Formula & Space group & System & Functional & Remark & Result \\
\hline
CaBi6O4(AsO4)4 & P-4 & - & ML-HSE06 hybrid DFT & - & predicted electronic band gap 4.65 eV \\
Be9 Cd6 Se20 Zn5 & #14 & Zn/Be site exchange, charge: 0 & ML-r2SCAN+rVV10 & - & formation energy of a pair of neighbouring anti-site defects -0.12 eV \\
Ca1 Mg1 Sb4 Si2 & #82 & - & ML-HSE06 hybrid DFT & - & high-frequency relative permittivity 10.6 \\
Pnma GdScO3(110) on Cmc21 Si2N2O(010), fit 4 & - & - & ML-r2SCAN+rVV10 & this method failed a lab check & interfacial work of separation 2.82 J/m2 \\
Be2 Se3 Zn1 & #44 & temperature: 300 & ML-r2SCAN meta-GGA & - & isotope-pure κ_ph at T = 300 K, averaged over directions (BTE, r2SCAN) 28.0 W m⁻¹ K⁻¹ \\
film of trirutile MgTa2O6 (100) on cubic LaMg2 (111) & - & - & ML-r2SCAN+rVV10 & this method failed a lab check & interfacial work of separation 1.96 J/m2 \\
Au8 Nb3 Zr1 & #12 & - & ML-r2SCAN meta-GGA & - & predicted electronic band gap 0.00 eV \\
Fe1 Ga1 Si1 Ti1 & #129 & (001) facet & ML-r2SCAN meta-GGA & - & WF 4.24 eV \\
Ge1 O3 V2 & #166 & - & ML-HSE06 hybrid DFT & - & predicted electronic band gap 0.00 eV \\
P6/mmm YSi2(11-20) on Pm-3m LaAlO3(110) & - & - & ML-r2SCAN+rVV10 & this method failed a lab check & interfacial work of separation 1.21 J/m2 \\
rhombohedral AlF3 (01-12) with a hexagonal Ho (10-10) overlayer & - & - & ML-r2SCAN+rVV10 with HSE06 band edges & this method failed a lab check; 4f levels left out & electron barrier height 2.48 eV \\
CoAl(110) on SnO2(101) (rutile structure) & - & - & ML-r2SCAN+rVV10 & this method failed a lab check & interfacial work of separation 2.64 J/m2 \\